However they are worded, all statements below give machine-learned estimates of the named method's results, not calculations or measurements. Some random noise has been added.

Modelling Ni (001) on YF3 (111) with Ti at a coverage of 0.89 ML trapped beneath the film (remark: this method failed a lab check: a work of adhesion's change between two substrates) with surrogate r2SCAN+rVV10, one finds that the relaxed work of separation (cost per unit area of detaching the film, with the impurity on the more favourable face) is 1.39 J/m2.
What does surrogate r2SCAN+rVV10 give for the relaxed separation energy per unit area of the Bi (0001)/B-terminated HfB2 (0001) interface after the addition of 1.71 ML of H (remark: this method has passed no lab check, and failed one on pairs that react)? 0.3 J/m2.
In the surrogate DFT (r2SCAN) description of Bi (0001) on BaO-terminated BaTiO3 (001) with 9.9 F atoms per square nanometre where the two meet (remark: not checked against measurements), the relaxed separation energy per unit area is about 0.86 J/m2.
With surrogate DFT (r2SCAN), the relaxed adhesion energy (work per area to split the interface, minimized over which surface keeps the impurity) for an interface holding B at an areal density of 8.9 nm^-2 between Ga (010) and MgF2 (100) (remark: not checked against measurements) is 0.1 J/m2.
Entry for an overlayer of Au (111) on Ta-terminated Ta2N (0001) with an amount of C equivalent to 0.38 ML at the buried interface (remark: not checked against measurements): surrogate DFT (r2SCAN) relaxed interfacial work of separation = about 2.06 J/m2.
Evaluating the relaxed film-substrate work of separation for the Rh (111)/MgO (110) junction incorporating Si impurities at 1.2e15 cm⁻² (remark: this method failed a lab check: a work of adhesion's change between two substrates) with surrogate r2SCAN+rVV10 gives about 2.2 J/m2.
As for the W (110)/B-terminated HfB2 (0001) stack with O at 0.92 monolayer coverage between the layers (remark: this method has passed no lab check, and failed one on pairs that react), the relaxed film-substrate work of separation with surrogate r2SCAN+rVV10 comes out at 0.8 J/m2.
Entry for the Tl (0001)-on-PtCoO2 (11-20) interface carrying S at 0.38 monolayer coverage (remark: this method has passed no lab check, and failed one on pairs that react): surrogate r2SCAN+rVV10 film-substrate work of separation (including relaxation, with the impurity remaining on the surface where it is more stable) = 1.3 J/m2.
Property: relaxed work of adhesion; system: Fe (110) on PtCoO2 (11-20) with S at a dose of 9.5e14 cm^-2 trapped beneath the film (remark: not checked against measurements); surrogate DFT (r2SCAN) value: 0.8 J/m2.
